{"compound": "BaHfxTi1−xO3 (x = 0.5)–BaTiO3 heterointerface on SrZr0.75Sn0.25O3(001)", "method": "an ML model of a dielectric-dependent hybrid with spin–orbit coupling", "remark": "this method failed a lab check", "conduction-band offset (BaTiO3 minus BaHf0.5Ti0.5O3) [eV]": -0.72}
{"compound": "LaYO3/PbZr0.75Sn0.25O3 on BaSnO3(001)", "method": "an ML model of a dielectric-dependent hybrid with spin–orbit coupling", "remark": "this method failed a lab check", "conduction-band offset (PbZr0.75Sn0.25O3 minus LaYO3) [eV]": -2.76}
{"compound": "β-Al1.5In0.25Ga0.25O3–β-Al0.25In0.5Ga1.25O3 heterointerface on β-Ga2O3(010)", "method": "an ML model of a dielectric-dependent hybrid with spin–orbit coupling", "remark": "this method failed a lab check", "conduction-band offset (β-Al0.25In0.5Ga1.25O3 minus β-Al1.5In0.25Ga0.25O3) [eV]": -1.27}
{"compound": "NaTaO3/Ba0.5Sr0.5Sn0.75Ge0.25O3 on GdScO3(001)", "method": "an ML model of a dielectric-dependent hybrid with spin–orbit coupling", "remark": "this method failed a lab check", "conduction-band offset (Ba0.5Sr0.5Sn0.75Ge0.25O3 minus NaTaO3) [eV]": -0.90}
{"compound": "SrSnxTi1−xO3 (x = 0.5)–BaxCa1−xSnO3 (x = 0.5) heterointerface on AgNbO3(001)", "method": "an ML model of a dielectric-dependent hybrid with spin–orbit coupling", "remark": "this method failed a lab check", "conduction-band offset (Ba0.5Ca0.5SnO3 minus SrSn0.5Ti0.5O3) [eV]": -1.36}
{"compound": "AgNbO3–PbTiO3 heterointerface on SrTiO3(001)", "method": "an ML model of a dielectric-dependent hybrid with spin–orbit coupling", "remark": "this method failed a lab check", "conduction-band offset (PbTiO3 minus AgNbO3) [eV]": 0.46}
{"compound": "LaAlxSc1−xO3 (x = 0.75)–PbTiO3 heterointerface on NdScO3(001)", "method": "an ML model of a dielectric-dependent hybrid with spin–orbit coupling", "remark": "this method failed a lab check", "conduction-band offset (PbTiO3 minus LaAl0.75Sc0.25O3) [eV]": -2.45}
{"compound": "PbZrxTi1−xO3 (x = 0.25)–BiAlxY1−xO3 (x = 0.5) heterointerface on NdScO3(001)", "method": "an ML model of a dielectric-dependent hybrid with spin–orbit coupling", "remark": "this method failed a lab check", "conduction-band offset (BiAl0.5Y0.5O3 minus PbZr0.25Ti0.75O3) [eV]": 0.66}
{"compound": "SrTiO3–LaxY1−xScO3 (x = 0.5) heterointerface on La0.5Y0.5Ga0.25Sc0.75O3(001)", "method": "an ML model of a dielectric-dependent hybrid with spin–orbit coupling", "remark": "this method failed a lab check", "conduction-band offset (La0.5Y0.5ScO3 minus SrTiO3) [eV]": 2.62}
{"compound": "β-AlIn0.25Ga0.75O3/β-Al1.5Ga0.5O3 on β-Al1.25In0.5Ga0.25O3(010)", "method": "an ML model of a dielectric-dependent hybrid with spin–orbit coupling", "remark": "this method failed a lab check", "conduction-band offset (β-Al1.5Ga0.5O3 minus β-AlIn0.25Ga0.75O3) [eV]": 0.84}
{"compound": "β-Al1.25In0.25Ga0.5O3–β-(AlxGa1−x)2O3 (x = 0.375) heterointerface on β-Ga2O3(001)", "method": "an ML model of a dielectric-dependent hybrid with spin–orbit coupling", "remark": "this method failed a lab check", "conduction-band offset (β-Al0.75Ga1.25O3 minus β-Al1.25In0.25Ga0.5O3) [eV]": -0.03}
{"compound": "β-Al0.5In0.25Ga1.25O3–β-Al1.5In0.25Ga0.25O3 heterointerface on β-Al0.75In0.25GaO3(001)", "method": "an ML model of a dielectric-dependent hybrid with spin–orbit coupling", "remark": "this method failed a lab check", "conduction-band offset (β-Al1.5In0.25Ga0.25O3 minus β-Al0.5In0.25Ga1.25O3) [eV]": 0.67}
{"compound": "β-Al0.25In0.25Ga1.5O3–β-(AlxGa1−x)2O3 (x = 0.375) heterointerface on β-Sc2O3(−201)", "method": "an ML model of a dielectric-dependent hybrid with spin–orbit coupling", "remark": "this method failed a lab check", "conduction-band offset (β-Al0.75Ga1.25O3 minus β-Al0.25In0.25Ga1.5O3) [eV]": 0.54}
{"compound": "Sr0.5Pb0.5ZrO3/Ba0.5Pb0.5SnO3 on LaInO3(001)", "method": "an ML model of a dielectric-dependent hybrid with spin–orbit coupling", "remark": "this method failed a lab check", "conduction-band offset (Ba0.5Pb0.5SnO3 minus Sr0.5Pb0.5ZrO3) [eV]": -2.23}
{"compound": "β-(AlxGa1−x)2O3 (x = 0.25)–β-Al1.25In0.5Ga0.25O3 heterointerface on β-AlIn0.25Ga0.75O3(010)", "method": "an ML model of a dielectric-dependent hybrid with spin–orbit coupling", "remark": "this method failed a lab check", "conduction-band offset (β-Al1.25In0.5Ga0.25O3 minus β-Al0.5Ga1.5O3) [eV]": -0.12}
{"compound": "Ba0.5Sr0.5Ti0.5Ge0.5O3–KTaxNb1−xO3 (x = 0.5) heterointerface on KTaO3(001)", "method": "an ML model of a dielectric-dependent hybrid with spin–orbit coupling", "remark": "this method failed a lab check", "conduction-band offset (KTa0.5Nb0.5O3 minus Ba0.5Sr0.5Ti0.5Ge0.5O3) [eV]": -1.29}
{"compound": "PbHfO3/PbZrO3 on PbSnO3(001)", "method": "an ML model of a dielectric-dependent hybrid with spin–orbit coupling", "remark": "this method failed a lab check", "conduction-band offset (PbZrO3 minus PbHfO3) [eV]": 0.07}
{"compound": "BaxPb1−xHfO3 (x = 0.5)–KTaO3 heterointerface on PrScO3(001)", "method": "an ML model of a dielectric-dependent hybrid with spin–orbit coupling", "remark": "this method failed a lab check", "conduction-band offset (KTaO3 minus Ba0.5Pb0.5HfO3) [eV]": -1.02}
{"compound": "NaxAg1−xNbO3 (x = 0.5)–LiSbO3 heterointerface on NdGaO3(001)", "method": "an ML model of a dielectric-dependent hybrid with spin–orbit coupling", "remark": "this method failed a lab check", "conduction-band offset (LiSbO3 minus Na0.5Ag0.5NbO3) [eV]": 0.24}
{"compound": "YAlO3–NaTaO3 heterointerface on KNb0.75Sb0.25O3(001)", "method": "an ML model of a dielectric-dependent hybrid with spin–orbit coupling", "remark": "this method failed a lab check", "conduction-band offset (NaTaO3 minus YAlO3) [eV]": -2.48}
{"compound": "SrZrxHf1−xO3 (x = 0.25)–PbSnxTi1−xO3 (x = 0.25) heterointerface on CaZrO3(001)", "method": "an ML model of a dielectric-dependent hybrid with spin–orbit coupling", "remark": "this method failed a lab check", "conduction-band offset (PbSn0.25Ti0.75O3 minus SrZr0.25Hf0.75O3) [eV]": -2.29}
{"compound": "β-(InxGa1−x)2O3 (x = 0.125)–β-AlxIn1−xGaO3 (x = 0.5) heterointerface on β-Al0.75Ga1.25O3(−201)", "method": "an ML model of a dielectric-dependent hybrid with spin–orbit coupling", "remark": "this method failed a lab check", "conduction-band offset (β-Al0.5In0.5GaO3 minus β-In0.25Ga1.75O3) [eV]": 0.11}
{"compound": "KTaxNb1−xO3 (x = 0.5)–K0.5Ag0.5Ta0.25Nb0.75O3 heterointerface on LaYO3(001)", "method": "an ML model of a dielectric-dependent hybrid with spin–orbit coupling", "remark": "this method failed a lab check", "conduction-band offset (K0.5Ag0.5Ta0.25Nb0.75O3 minus KTa0.5Nb0.5O3) [eV]": -0.16}
{"compound": "PbZrxTi1−xO3 (x = 0.25)–Ba0.5Sr0.5Sn0.5Ti0.5O3 heterointerface on La0.5Y0.5ScO3(001)", "method": "an ML model of a dielectric-dependent hybrid with spin–orbit coupling", "remark": "this method failed a lab check", "conduction-band offset (Ba0.5Sr0.5Sn0.5Ti0.5O3 minus PbZr0.25Ti0.75O3) [eV]": 1.37}